Values estimated by a neural network for real and hypothetical materials

With ML-r2SCAN, we obtain for BrKMnO6S (P-4, no. 81) a rigidity modulus of 13 GPa.

Calculations on Hf6Hg4In2N3 (001) (C2/m, no. 12) with ML-r2SCAN yield an E_vac − EF of 4.4 eV.

Calculations on Li-doped Pt at 600 K with ML-r2SCAN yield a ΔG_seg (bulk → GB) of 0.0 eV.

With ML-r²SCAN+D3, we obtain for glassy germanium-sulfur (31 at.% Ge and 69 at.% S) (remark: a learned potential made the glass) an estimated band gap (tail states excluded) of 2.4 eV.

With ML-r2SCAN, we obtain for a dilute solid solution of tin in titanium (P63/mmc, no. 194) a heat of solution ΔH_sol from the pure element of -1.1 eV.

Calculations on GaAs1−xSbx (x = 0.625)/Hg0.25Zn0.25Cd0.1875Mg0.3125Se on a (001) InP substrate with ML-HSE06 + SOC (remark: this method failed a lab check) yield a conduction band offset of the second layer with respect to the first layer of -0.4 eV.

Calculations on O7WZr3 (011) (C2221, no. 20) with ML-r2SCAN yield an IP of 4.1 eV.

Calculations on Ga2Pd9Te (P4/mmm, no. 123) with ML-r2SCAN yield a plasma frequency ωp of 2.8 eV.

With ML-r²SCAN+rVV10 with HSE06 band edges, we obtain for I4/mmm TiAl3(101) on P42/nmc HfO2(101), fit 2 (remark: this method failed a lab check) an electron barrier height of 1.7 eV.

With ML-r²SCAN+U, we obtain for Zn5Pb9CuSi9O33 (P-6) an effective hole mass of 15 m_e.

With ML-r²SCAN+rVV10, we obtain for glassy cadmium-titanium-selenium (37 at.% Cd, 23 at.% Ti and 40 at.% Se) (remark: a learned potential made the glass) a Young's modulus E of 45 GPa.

Calculations on TlBr(100)/rhombohedral Al2O3(11-23), lattice match 2 with ML-r²SCAN+rVV10 with HSE06 band edges yield a valence band offset of the film with respect to the substrate of 1.7 eV.